The following values are all machine-learning estimates of the named functional's results, rather than calculations or measurements. Some random noise has been added.

If you need the binding energy (positive if they attract) (between neutral defects) for Te on Se's site next to interstitial Cr in 2H-WSe2 (P63/mmc), ML-predicted HSE06 gives -0.07 eV.
Property: pairing energy (neutral defects, > 0 is attractive); system: the Y$_{\mathrm{Si}}$–In$_{\mathrm{Si}}$ complex in Si-I; ML-predicted HSE06 value: 0.6 eV.
For Te substituting for Si at the Si (110) face beneath a layer of Er (hcp) (remark: an idealized interface), the ML-predicted r²SCAN segregation energy (best interface site versus semiconductor bulk, negative values favour pile-up) is -2.6 eV.
The ML-predicted HSE06 number for the pairing energy (> 0 is attractive) for neutral pair from neutral constituents of the fluorine–sodium complex (F$_\text{O}$–Na$_\text{i}$) in quartz-type germanium dioxide is about 0.7 eV.
The ML-predicted HSE06 functional places the association energy (neutral pair from neutral constituents, positive if bound) for the Co–S complex (Coᵢ–S_O) in monoclinic hafnium oxide at about 0.7 eV.
Entry for a complex of Cr at an interstitial site and a H substitutional on F in cubic calcium fluoride: ML-predicted HSE06 E_bind (positive if bound) for neutral pair from neutral constituents = about 4.5 eV.
Within ML-predicted r2SCAN+rVV10, the relaxed work of separation for the K (110)/B-terminated Ta2B (001) interface with an amount of N equivalent to 2.43 ML (remark: this method has passed no lab check, and failed one on pairs that react) comes to 1.6 J/m².
ML-predicted HSE06 attachment energy (one extra neutral interstitial joining a neutral cluster, positive if bound) for the defect in diamond-cubic germanium (Fd-3m) made by adding an extra Ta atom between lattice sites to a vacant site bordered by two Zn in substitutional positions: 2.5 eV.
Next is a W–Re defect pair (W_i–Re_Ge) in Ge (germanium), where ML-predicted HSE06 puts the association energy (neutral pair from neutral constituents, energy cost of separating the pair) at 2.47 eV.
ML-predicted r²SCAN segregation energy for one Fe atom in an interstitial position at the interface of PdGe on Si (111) (remark: an idealized interface): -1.3 eV.
At the ML-predicted r²SCAN level, the segregation energy for interstitial C at the plane of contact between Co (hcp) and Ge (110) (remark: an idealized interface) is -4.1 eV.
The binding energy (positive if they attract) (between neutral defects) that ML-predicted HSE06 assigns to interstitial Mo next to interstitial Nb in CuAu-I ordered InGaAs2 (P-4m2, an ordered alloy) is 2.21 eV.
Within the ML-predicted HSE06 approximation, the binding energy (positive if they attract) (between neutral defects) for the Co interstitial complexed with B on the Sc site (Co_{i}–B_{Sc}) in C-type Sc2O3 takes the value 2.3 eV.
If ML-predicted HSE06 is used for a pair made of an interstitial Ag atom and the Hf self-interstitial in o-hafnia (No. 29), the resulting complex binding energy (isolated defects minus complex) for neutral defects is about -0.1 eV.
The predicted dopant segregation energy (best interface site relative to the semiconductor interior, negative if the interface is preferred) for one In atom in place of a host Si atom placed at the YSe (relaxed from COD 1538958)-on-Si (001) interface (remark: an idealized interface), using ML-predicted r²SCAN, is -1.00 eV.
With the ML-predicted HSE06 functional, the binding energy (positive if they attract) (between neutral defects) for Cu on Ge's site next to N on Ge's site in diamond-cubic Ge (Fd-3m) works out to 1.2 eV.
With the ML-predicted r2SCAN+rVV10 functional, the relaxed work of separation (cost per unit area of detaching the film, with the impurity on the more favourable face) for K (110)/TiN (110) with a sheet density of 5.3e14 C atoms per cm² between film and substrate (remark: this method has passed no lab check, and failed one on pairs that react) works out to 1.3 J/m².
